# A fitted model's guesses for real and hypothetical materials (not calculations)

cubic Bi4Si3O12(100) on cubic HfO2(111) / ML-r²SCAN+rVV10 (remark: this method failed a lab check) / work per unit area to separate the interface into two free surfaces 0.9 J/m²
C11H12N2O2 (No. 2), (100) face / ML-r²SCAN+rVV10 / VBM depth below vacuum 5.1 eV
V2GaFe2S6 (No. 39) / ML-r2SCAN (remark: without LO-TO splitting) / highest Γ-point phonon frequency 395 cm⁻¹
Ba0.5Sr0.5Ti0.5Ge0.5O3/LaAlO3 heterojunction on a (001) Ba0.5Pb0.5Sn0.5Ti0.5O3 substrate / an ML model of a dielectric-dependent hybrid + spin-orbit coupling (remark: this method failed a lab check) / hole barrier from Ba0.5Sr0.5Ti0.5Ge0.5O3 into LaAlO3 0.1 eV
cubic InP(110) on top of cubic InP(100) / ML-r²SCAN+rVV10 with HSE06 band edges / hole barrier from the film into the substrate 0.0 eV
non-crystalline HfO2-B2O3-La2O3 (molar ratio 71:23.2:5.8) / ML-r²SCAN with HSE06's shift (remark: a learned potential made the glass; this method failed a lab check) / estimated Tauc gap energy ET 5.8 eV
Tb4MnSb4Te5 (No. 166) / ML-r²SCAN+rVV10 (remark: 4f levels left out) / estimated energy gap 0.0 eV
MgSb4Te4 (R-3m), (01-15) surface / ML-RPBE / OH adsorption energy (RPBE) -0.1 eV